Machine-learning estimates for known or invented materials (not first-principles results).

- amorphous 57.5Ga2O3·42.5TiO2: ML-DFT-HSE06 (remark: a learned potential made the glass) estimated band gap (tail states included) 4.29 eV
- GaGePo in R-3m, paired Ga-on-Ge and Ge-on-Ga antisites, charge: 0: ML-DFT-r2SCAN close anti-site pair energy 0.49 eV
- ErIrGa3 in Cmcm, (102)-oriented surface: an ML model of the study of adsorption in HSE06+D4 (starting from r2SCAN's structures) adsorption energy of sulfur from HSE06 with the D4 dispersion correction -2.21 eV
- SrZnPF in P4/nmm, lithium on the strontium site (LiSr): ML-DFT-HSE06 (remark: further charges may be stable) acceptor ionization energy (0/−1) 0.01 eV
- Rb5ZnPb8 in R-3m: ML-DFT-HSE06 estimated energy gap 0.12 eV
- indium(III) fluoride in P6/mmm: ML-DFT-r2SCAN (remark: without LO-TO splitting) highest optical phonon frequency at Γ 607 cm-1
- two-layer CrSiS3: ML-r2SCAN+rVV10 (remark: this method failed a lab check) separation work 0.270 J m⁻²
- amorphous Hf66Y19Ni15 oxide: ML-r2SCAN with HSE06's shift (remark: a learned potential made the glass; this method failed a lab check) estimated E_Tauc 4.88 eV
- YH2F in R-3m: ML-r2SCAN+rVV10 (remark: without LO-TO splitting) highest optical phonon frequency at Γ 1274 cm-1
- Ti6Nb2Ga3N6 in P63/mcm: ML-DFT-r2SCAN plasma energy ħω_p 2.71 eV
- Th2Ge3 in P-421m: ML-DFT-PBEsol resistivity ρ at 300 K 87 micro-ohm cm
- a-As22Te24Se54: ML-r2SCAN+D3 (remark: a learned potential made the glass) ΔE_f 0.03 eV atom⁻¹
- a-Ge10Si23S67: ML-r2SCAN+D3 (remark: a learned potential made the glass) ΔE_f -0.51 eV atom⁻¹
- cesium fluoride (100)/sodium antimonide (0001) interface: ML-r2SCAN+rVV10 with HSE06 band edges ΔE_v (film relative to the substrate) -5.34 eV
- MnPt4 in I4/m, (121)-oriented surface: ML-DFT-r2SCAN ΔE_O* (r2SCAN) 0.79 eV
- lead zirconate–LaY0.75Sc0.25O3 heterointerface grown on SrSnO3(001): an ML model of a dielectric-dependent hybrid + SOC (remark: this method failed a lab check) ΔE_v (first layer relative to the second layer) 0.81 eV
- AgNb0.25Ta0.75O3–BaTi0.25Zr0.75O3 heterointerface grown on Ba0.5Pb0.5Hf0.75Ti0.25O3(001): an ML model of a dielectric-dependent hybrid + SOC (remark: this method failed a lab check) ΔE_v (first layer relative to the second layer) 0.71 eV
- GaSb0.6875As0.3125–In0.4375Al0.1875Ga0.375As heterointerface grown on InP(001): ML-HSE06 + SOC (remark: this method failed a lab check) ΔE_c (second layer relative to the first layer) -0.37 eV
- indium disilicate (110)/lithium hydride (100) interface: ML-r2SCAN+rVV10 with HSE06 band edges ΔE_v (film relative to the substrate) -2.35 eV
- KLa4InTe4 in P2/m: ML-r2SCAN+rVV10 compression modulus 40.8 GPa
- La7Te12Cl in R-3: ML-r2SCAN+rVV10 effective mass of electrons 0.97 m_0
- Fe62Nb25W7Mo6 metallic glass: ML-DFT-r2SCAN (remark: a learned potential made the glass) gravimetric density 9.13 g/cm³
- ZrGa contact to germanium(111): ML-r2SCAN with HSE06 band edges (remark: this method failed a lab check) n-type Schottky barrier height 0.50 eV
- HgAl16Sn7O32 in Pm, neutral vacant oxygen site (VO), O-rich: ML-r2SCAN+U formation enthalpy 3.92 eV
- Pu7Pa7In2O29 in Cc: ML-DFT-HSE06 estimated energy gap 0.81 eV
- TlAgS in Pnma, zinc interstitial (Zn_{i}): an ML model of the study of a defect (r2SCAN, against HSE06's band edges) (remark: further charges may be stable) energy of formation of the defect with the Fermi energy at the gap centre, in the growth limit that favours it 1.96 eV
- Pt5SiSb in P4/mmm, (001)-oriented surface: ML-RPBE energy of adsorption of OOH (GGA-RPBE) 3.80 eV
- Pt3Ga in Pm-3m: ML-PBEsol + SOC resistivity ρ at 300 K 35.7 micro-ohm cm
- titania in Pbcn, chlorine on the oxygen site (ClO), in the growth that favours it most: ML-r2SCAN with HSE06 band edges (remark: further charges may be stable) ΔH_f (E_F = E_VBM + E_g/2) 0.69 eV
- TmNiSb(110)/RbNdS2(10-14) interface: ML-r2SCAN+rVV10 with HSE06 band edges (remark: 4f levels left out) ΔE_v (film relative to the substrate) 2.45 eV
- Au3Ca/alumina stack: ML-DFT-r2SCAN (remark: a learned potential made the glass) work of separation W_sep without relaxation 1.47 J m⁻²
- ScNiGa2 on BP(001): ML-DFT-r2SCAN interface energy 1.05 J m⁻²